Rough figures, taken from calculations and perturbed at random

Task: estimate the approximate HSE06 result for Y in place of one Hf atom beside Ti substituting for Hf in baddeleyite-type HfO2.
Answer: energy lowering upon pairing, Ti_Hf(0) + Y_Hf(-1) → Ti_Hf–Y_Hf(-1) 0.2 eV